Rough figures, taken from calculations and perturbed at random

m-hafnium oxide, complex of an Al substitutional on Hf and Cu at an interstitial site
functional: approximate HSE
binding energy E_b for Al_Hf⁻ + Cu_i⁺ -> (Al_Hf-Cu_i)⁰ (positive means attraction): 1.14 eV

α-quartz silica in P3221, complex of a Ga substitutional on Si and a P substitutional on Si
functional: approximate HSE
binding energy E_b for E_F at the VBM (positive means attraction): 0.57 eV

sphalerite zinc telluride, complex of a Te vacancy and H at an interstitial site
functional: approximate HSE
remark: v_Te–H_i can rearrange into a lower defect; v_Te can rearrange into a lower defect
binding energy E_b for E_F at midgap (positive means attraction): 2.5 eV

zirconia (ZrO2) in P21/c, migration of the S_O–V_O pair, monoclinic, charge state +2
functional: approximate r²SCAN
(1 0 0) in-plane migration barrier: 1.95 eV

4H-silicon carbide in P63mc, complex of an O substitutional on C and an O substitutional on C
functional: approximate HSE
(0/-) acceptor level above the valence band: 2.91 eV

beta-gallium oxide, complex of an In substitutional on Ga and a S substitutional on O
functional: approximate HSE
binding energy E_b for In_Ga⁰ + S_O⁰ -> (In_Ga-S_O)⁰ (positive means attraction): -0.52 eV

ordered Hf0.5Zr0.5O2 in Pc, complex of a Sr substitutional on Hf and a W substitutional on Hf, an ordered alloy
functional: approximate HSE
remark: the host may rearrange around Sr_Hf–W_Hf(+3); the host may rearrange around Sr_Hf–W_Hf(+2)
(3+/2+) triple donor level above the valence band: 0.57 eV

2H-tungsten diselenide in P63/mmc, complex of a Nb substitutional on W and a Se vacancy
functional: approximate HSE
binding energy E_b for neutral defects (positive means attraction): 0.37 eV